Estimates for ideal, clean interfaces

Compound  Method  Remark  Work of separation [J/m²]
Ir₂P(100)/RbF(100)  ML-estimated r2SCAN+rVV10  this method failed a lab check: work of separation  0.53